Bi7 Lu1 O32 Sb8 in C2 / ML-r2SCAN / square of the maximum thickness-mode electromechanical coupling factor 0.36 %
Ag2 Mg8 Rh1 in C2/m / ML-r2SCAN / imaginary part of the dielectric constant at a wavelength of 633 nm 17.8
Nd2 O2 Te1 in I4/mmm / ML-r2SCAN / frequency of the most intense IR-active phonon 349 cm^-1
Na8 Sb4 Sn1 in Fd-3m, calculated at 300 K / ML-r²SCAN+rVV10 / κL at 100 nm grain size 0.71 W m⁻¹ K⁻¹
La1 Mg3 Rh3 Y2 in R3m / ML-r2SCAN / SOC-corrected cohesive energy 4.25 eV/atom
Y2Zn6NiOsRh in R3m / ML-r2SCAN / interband ε2 at 2 eV 19.8
Li3Cr2MnSe6 in C2/m / ML-r2SCAN / ρλ 65 ×10⁻¹⁶ Ω m²
Fe3 Sn1 Te2 in P6_3/mmc / ML-r²SCAN+rVV10 / Fermi-level spin polarization magnitude 16.8 %
Au1 Te2 Y6 in P-62m / ML-r²SCAN+rVV10 / bulk modulus of elasticity 66 GPa
O6 W2 Zn1 in P2_1/c / ML-r2SCAN / vib. free energy (298 K) 40 meV per atom
Er1 Ho2 K3 Se6 in C2/m / ML-r²SCAN+rVV10 shifted to the HSE06 gap / direct absorption onset at α = 10 μm⁻¹ 3.66 eV
Ga2 Ni2 Pd1 in P3m1 / ML-r²SCAN+rVV10 / Fermi-level density of states 0.435 per eV per atom